Machine-learning estimates, not calculations

At the estimated r2SCAN+rVV10 level, LiZnN(110)/Pb₃O₄(100) shows a work of separation per unit area of 1.42 J/m2.

At the estimated r2SCAN+rVV10 level, CuPd(110) on NaTaO3(010) (orthorhombic perovskite structure) (remark: this method failed a lab check: a work of adhesion's change between two substrates) shows an interface separation energy of 0.73 J/m2.

At the estimated r2SCAN+rVV10 level, TaC(100)/CaSe(100) (remark: this method failed a lab check: work of separation) shows a work of separation per unit area of 0.61 J/m2.

At the estimated r2SCAN+rVV10 level, Ta₂C(011̄1)/CoAl(100) shows a work of separation per unit area of 5.14 J/m2.

At the estimated r2SCAN+rVV10 level, Pnma NdRhO3(001) on P-62m SrP(10-10) shows a work of separation per unit area of 2.37 J/m2.

At the estimated r2SCAN+rVV10 level, P63/mcm Ta5N6(0001) on P6/mmm LaGa2(0001) shows a work of separation per unit area of 2.61 J/m2.

At the estimated r2SCAN+rVV10 level, In(001)/SrHCl(001) (remark: this method failed a lab check: work of separation) shows a work of separation per unit area of 0.24 J/m2.

At the estimated r2SCAN+rVV10 level, Mo₃Ge(100)/c-BN(100) (remark: this method failed a lab check: work of separation) shows a work of separation per unit area of 3.61 J/m2.

According to estimated r2SCAN+rVV10, Pnma MoGe2(100) on P21/c Pt5Se4(001) has a work of separation per unit area of 1.42 J/m2.

According to estimated r2SCAN+rVV10, I-42d AgGaSe2(101) on Fm-3m SrS(100) has a work of separation per unit area of 0.46 J/m2.

At the estimated r2SCAN+rVV10 level, Pm-3m HoMg(100) on Fm-3m RbF(100) (remark: this method failed a lab check: work of separation) shows a work of separation per unit area of 1.02 J/m2.

According to estimated r2SCAN+rVV10, PrMg₂(110)/CoGe(001) has a work of separation per unit area of 3.27 J/m2.